Estimates, from a fitted model

# ML-estimated a-axis length [Å]; ML-estimated enthalpy of formation from the elements [eV/atom]; ML-estimated Debye temperature θ_D [K]; ML-estimated bulk modulus [gigapascals]
InCl$_2$H$_5$O$_7$ (P6$_3$mc, hexagonal) 7.50 -0.58 262 19.8
La1.39Ba0.61NiO4 (I4/mmm) 4.173 -2.8 357 118
rubidium gallium hydride RbGaH$_4$ (Fm$\bar{3}$m, cubic) 7.21 -0.23 194 10.1
Hf$_{0.49}$P$_{0.51}$Li (Fm$\bar{3}$m, cubic) 6.012 -0.8 385 74
Er$_{0.9}$Ce$_{0.1}$CdCu$_4$ intermetallic (F$\bar{4}$3m, cubic) 7.43 -0.24 277 107
Sn$_3$Ir$_2$ intermetallic (I4/mmm, tetragonal) 6.45 -0.32 232 140
YbIr0.6Rh0.4Sn (P-62m) 8.00 -0.8 209 120
GdSi$_2$Os$_2$ (I4/mmm, tetragonal) 4.081 -0.70 318 157
CeBr4O12 (P42/n) 9.81 -0.53 237 28.1
DyPtGe$_{0.8}$Ga$_{0.2}$ (P$\bar{6}$2m, hexagonal) 8.09 -1.1 259 133
DyNi4P2 (P42/mnm) 7.44 -0.9 431 172
cesium praseodymium iodide Cs$_3$Pr$_2$I$_9$ (R$\bar{3}$c, rhombohedral) 10.34 -1.8 107 11.9
BaMn$_2$(PO$_4$)$_2$ (R$\bar{3}$, rhombohedral) 5.247 -2.7 424 66
Sm$_2$H$_2$Pt (I4/mmm, tetragonal) 4.999 -0.9 265 88
Al$_{0.839}$Pt$_{0.073}$Ge$_{0.108}$Ni$_{0.98}$ (Pm$\bar{3}$m, cubic) 4.076 -0.62 419 167
Nd0.79Ho0.21 (R-3m) 4.159 -0.06 162 35.3